ReInBa4O8 (Cmmm) by ML-r²SCAN and HSE06 => ε_ionic 16.6
Ca2CdSb2 (Aea2) by ML-r²SCAN and r²SCAN+rVV10 => ε_ionic 9.2
Co2Zn2TaSbO10 (P-1) by ML-r²SCAN+U and HSE06 => ε_ionic 18.3
ZnCa3OP2 (P4/mmm) by ML-r2SCAN meta-GGA => ε_ionic 11.0
ordered Sr0.75Ca0.25Se (Cmmm) by ML-r²SCAN and r²SCAN+rVV10 => ε_ionic 5.8
Ba3SbAs (Pnma) by ML-r²SCAN and r²SCAN+rVV10 => ε_ionic 10.5
ordered AlSb0.125P0.875 (R-3) by ML-r2SCAN meta-GGA => ε_ionic 2.53
NaHGe2O2 (P-1) by ML-r2SCAN meta-GGA => ε_ionic 3.79
LaIn2CoO6 (R3) by ML-r²SCAN+U and HSE06 => ε_ionic 11.6
Rb6CdPd3F14 (P3) by ML-r2SCAN meta-GGA => ε_ionic 4.18
Gd6WO12 (R-3) by ML-r²SCAN and HSE06 => ε_ionic 19.1
Pd2SrBaF8 (I-4) by ML-r2SCAN meta-GGA => ε_ionic 4.49
LuOF (R-3m) by ML-r²SCAN and HSE06 => ε_ionic 9.3
ZnH2Se2O6 (P1) by ML-r²SCAN and r²SCAN+rVV10 => ε_ionic 3.46
Ca2FeTaO6 (Fm-3m) by ML-r²SCAN+U and HSE06 => ε_ionic 53
AgLa2OsO6 (P21/c) by ML-r²SCAN and HSE06 => ε_ionic 16.0
Ba4Sc2AlInO10 (Cmc21) by ML-r2SCAN meta-GGA => ε_ionic 14.6
Fe4O5 (Cmcm) by ML-r²SCAN+U and HSE06 => ε_ionic 19.8
Cs2MnO2 (Ibam) by ML-r²SCAN+U and HSE06 => ε_ionic 7.2
Al3YBaGe4O15 (C2) by ML-r2SCAN meta-GGA => ε_ionic 6.1
Fr2CdO2 (Pbcn) by ML-r2SCAN meta-GGA => ε_ionic 10.0
Y2O2S (P-3m1) by ML-r2SCAN meta-GGA => ε_ionic 8.1
SbRhO4 (I-4) by ML-r2SCAN meta-GGA => ε_ionic 3.21
Lu7LaO12 (I212121) by ML-r2SCAN meta-GGA => ε_ionic 9.7